Estimated by a model fitted to DFT

cubic CdF2 (110) on top of orthorhombic Y3TaO7 (100) by ML-predicted r2SCAN+rVV10 => ideal work of separation 1.58 J/m^2